A fitted model's guesses.

According to ML-PBEsol+U, Bi<sub>2</sub>HfO<sub>16</sub>UV<sub>6</sub> (Cmc2<sub>1</sub>) has a highest electromechanical coupling k² in the thickness-shear mode of 2 %. At the ML-DFT (r2SCAN) level, B<sub>6</sub>Mg<sub>4</sub>O<sub>12</sub>S (I-43m) shows a highest electromechanical coupling k² in the thickness-shear mode of 2 %. According to ML-DFT (r2SCAN), Al<sub>4</sub>Fe<sub>4</sub>O<sub>11</sub> (P1) has a highest electromechanical coupling k² in the thickness-shear mode of 0 %. At the ML-DFT (r2SCAN) level, AlO<sub>4</sub>V (Pnc2) shows a highest electromechanical coupling k² in the thickness-shear mode of 10 %. At the ML-DFT (r2SCAN) level, YLaO3 (P42212) shows a highest electromechanical coupling k² in the thickness-shear mode of 0 %. According to ML-DFT (r2SCAN), B<sub>2</sub>BiCaCoO<sub>7</sub> (Cmm2) has a highest electromechanical coupling k² in the thickness-shear mode of 5 %. At the ML-DFT (r2SCAN) level, Hf<sub>7</sub>O<sub>16</sub>Ti (P1) shows a highest electromechanical coupling k² in the thickness-shear mode of 25 %. According to ML-r2SCAN and PBEsol+U, MnOTe<sub>6</sub>Y<sub>4</sub> (P31m) has a highest electromechanical coupling k² in the thickness-shear mode of 1 %. According to ML-r2SCAN+rVV10 and r2SCAN, CdMgPo<sub>2</sub> (Pmn2<sub>1</sub>) has a highest electromechanical coupling k² in the thickness-shear mode of 1 %. At the ML-r2SCAN+U and HSE06 level, SrMnGeO4(OH) (P212121) shows a highest electromechanical coupling k² in the thickness-shear mode of 0 %. At the ML-DFT (r2SCAN) level, B<sub>6</sub>Cu<sub>4</sub>O<sub>12</sub>Se (C2) shows a highest electromechanical coupling k² in the thickness-shear mode of 1 %. At the ML-DFT (r2SCAN) level, ZnAl4P4Se (R3m) shows a highest electromechanical coupling k² in the thickness-shear mode of 0 %. According to ML-r2SCAN and HSE06, AsIrO<sub>6</sub>Sr (Cm) has a highest electromechanical coupling k² in the thickness-shear mode of 3 %. According to ML-DFT (r2SCAN), HfLi<sub>2</sub>NiO<sub>4</sub> (I-42m) has a highest electromechanical coupling k² in the thickness-shear mode of 3 %. At the ML-DFT (r2SCAN) level, GeLa<sub>3</sub>N<sub>3</sub>O<sub>2</sub> (Fmm2) shows a highest electromechanical coupling k² in the thickness-shear mode of 4 %. At the ML-DFT (r2SCAN) level, Ag2ZrF6 (P-62m) shows a highest electromechanical coupling k² in the thickness-shear mode of 9 %. At the ML-DFT (r2SCAN) level, In<sub>5</sub>O<sub>17</sub>PtVY<sub>4</sub> (P4<sub>2</sub>nm) shows a highest electromechanical coupling k² in the thickness-shear mode of 0 %. At the ML-DFT (r2SCAN) level, GeLi<sub>2</sub>O<sub>4</sub>Sr (I-42m) shows a highest electromechanical coupling k² in the thickness-shear mode of 14 %. According to ML-r2SCAN+U and HSE06, Ca<sub>2</sub>CrMn<sub>4</sub>Ni<sub>2</sub>O<sub>14</sub> (C2) has a highest electromechanical coupling k² in the thickness-shear mode of 1 %. According to ML-DFT (r2SCAN), RaAsP (C2) has a highest electromechanical coupling k² in the thickness-shear mode of 1 %. At the ML-DFT (r2SCAN) level, As<sub>2</sub>Bi<sub>6</sub>O<sub>16</sub>Zr (C2) shows a highest electromechanical coupling k² in the thickness-shear mode of 4 %. At the ML-r2SCAN+U and HSE06 level, NiO<sub>3</sub>Sn (R3c) shows a highest electromechanical coupling k² in the thickness-shear mode of 1 %. According to ML-r2SCAN+rVV10 and r2SCAN, C6H6CaCl2S2O (Pc) has a highest electromechanical coupling k² in the thickness-shear mode of 1 %. At the ML-r2SCAN+rVV10 and r2SCAN level, Br<sub>2</sub>CrO<sub>2</sub> (Cc) shows a highest electromechanical coupling k² in the thickness-shear mode of 11 %.